Estimated by a model fitted to DFT

Task: estimate the ML-estimated r2SCAN+rVV10 result for Fm-3m Co2MnGa(100) on Im-3m Cs(110).
Answer: work of separation 1.01 J/m²

Q: What does ML-estimated r2SCAN+rVV10 give for I4/mcm Mo5Si3(110) on Pm-3m SmRh(110)?
A: The work of separation is 3.4 J/m².

Q: What does ML-estimated r2SCAN+rVV10 give for the Zr2InN (0001) [P63/mmc]/CuAu (101) [P4/mmm] interface?
A: The work of separation is 3.83 J/m².

Task: estimate the ML-estimated r2SCAN+rVV10 result for Pm-3m SmRh(111) on P4/mmm CuAu(001).
Answer: work of separation 3.38 J/m²

Q: What does ML-estimated r2SCAN+rVV10 give for P63/mmc PtSn(10-10) on Fm-3m Pd(111)?
A: The work of separation is 2.85 J/m².

Task: estimate the ML-estimated r2SCAN+rVV10 result for the Mo3Ge (111) [Pm-3n]/Ge4As2Te7 (0001) [R-3m] interface (remark: this method failed a lab check: work of separation).
Answer: work of separation 2.69 J/m²

Task: estimate the ML-estimated r2SCAN+rVV10 result for the NdSe (100) [Fm-3m]/Ba2ZrO4 (001) [I4/mmm] interface (remark: this method failed a lab check: work of separation).
Answer: work of separation 1.26 J/m²

Task: estimate the ML-estimated r2SCAN+rVV10 result for the PtTe2 (0001) [P-3m1]/W (110) [Im-3m] interface.
Answer: work of separation 2.09 J/m²